* rhombohedral Sc₄Si₈CN₃ (space group R3m): ML-r2SCAN, quasi-harmonic to first order mean linear thermal expansion at 300 K by r2SCAN 6 10⁻⁶/K
* monoclinic LiSrN (space group P2₁): ML-evGW0 estimated band gap 1.9 eV
* cubic Lu₂MgTe₄ (space group Fd3̄m), at 300 K: ML-r2SCAN+rVV10 isotopically pure lattice thermal conductivity 4 W/(m K)
* orthorhombic Sr₃Ga₂P₄ (0 1 1) surface (space group Pnnm), from the bulk band edges: ML-HSE06 ionization energy 3.5 eV